According to ML-r2SCAN+rVV10 with HSE06 band edges, a Fe(110) coating on BeAl2O4(100) has an electron barrier of 4.70 eV.
At the ML-r²SCAN level, YCuMg30O32 [P4/mmm] (remark: without LO-TO splitting) shows a highest zone-center phonon of 660 cm⁻¹.
At the ML-r²SCAN level, HfBeGe [P63/mmc] (remark: without LO-TO splitting) shows a highest zone-center phonon of 661 cm⁻¹.
At the ML model of a learned potential level, amorphous Al58Sn42 oxynitride with 29% N shows a density of 4.12 g/cm³.
At the ML-r2SCAN+rVV10 with HSE06 band edges level, a cubic CoSi(110)/monoclinic ZnAs2(100) Schottky contact (remark: this method failed a lab check) shows an electron barrier of 0.56 eV.
At the ML model of the study of a defect (r2SCAN+rVV10, against HSE06's band edges) level, H_i in InAl3Sb4 [Pmn21] (remark: further charges may be stable) shows a defect's formation energy in mid-gap, under the growth that favours it of 1.53 eV.
At the ML-r2SCAN+rVV10 with HSE06 band edges level, F-43m CdS(110) on P-3m1 CaMg2N2(0001) shows a valence offset (film less substrate) of -1.10 eV.
According to ML-r²SCAN, La2SnIr4Si3 [P-4m2] has a shear modulus of 63 GPa.
According to ML-HSE06, the (100) surface of Si6H6Cl2FeN2S2 [C2/c] (from the bulk band edges) has an ionization energy of 5.29 eV.
At the ML-r2SCAN with HSE06's shift level, a-Ga0.96W0.04Ox (remark: a learned potential made the glass; this method failed a lab check) shows an estimated Tauc gap of 3.63 eV.
According to ML-r²SCAN, a Lu3Ru/SiO2 gate stack (remark: a learned potential made the glass) has a unrelaxed work of separation of 2.78 J/m².
According to ML-r²SCAN, Ti0.6Fe0.31Si0.09 metallic glass (remark: a learned potential made the glass; the modulus is about 15% above a fully relaxed glass's) has a Young's modulus of 113 GPa.
At the ML-r²SCAN level, the (011) surface of Nb3PtC [Cmcm] shows a work function of 3.99 eV.
According to ML-r2SCAN+rVV10, a-Te0.74Ba0.26O1.74 (remark: a learned potential made the glass) has a density of 5.38 g/cm³.
According to ML-r²SCAN, Cs4CdSb2 [R-3m] has an estimated band gap of 1.07 eV.
At the ML-r²SCAN level, a-Si0.43Mg0.42Sr0.15O1.43 (remark: a learned potential made the glass) shows a formation energy of -3.02 eV/atom.
According to ML-HSE06, Ti7BeZn4O19 [I-4] has an electronic permittivity of 4.67.
At the ML-r2SCAN with HSE06 band edges level, InBi deposited on CdZnTe2(001) (remark: this method failed a lab check) shows an electron barrier of 0.69 eV.
At the ML-r²SCAN level, LaPtC4 [Pbam] shows a shear modulus of 68 GPa.
At the ML-r2SCAN+U+rVV10 and HSE06 level, NH4V3O7 [P-1] shows an electronic permittivity of 4.48.
According to ML-r²SCAN, amorphous silicon aluminum oxynitride (Si0.67Al0.33O1.138N0.465) (remark: a learned potential made the glass) has a formation energy of -2.35 eV/atom.
At the ML-r²SCAN level, HgRaO2 [C2/m] shows a hole mass of 2.06 m_e.
At the ML-r2SCAN+rVV10 level, a-H0.45N0.32Ti0.14Ge0.09 (mass density 1.959 g cm⁻³) (remark: a learned potential made the glass) shows a Young's modulus of 82 GPa.
At the ML-RPBE level, the (010) surface plane of Ti3AlC [Cmcm] shows an adsorption energy of Cl by RPBE of -2.25 eV.